Machine-learning estimates, not calculations

At the ML-estimated HSE06 level, an interstitial Be atom complexed with Ti on the Ga site in hexagonal gallium mononitride shows a binding energy (Ti_Ga^{0} + Be_i^{2+} -> (Ti_Ga–Be_i)^{2+}, isolated defects minus complex) of 0.36 eV.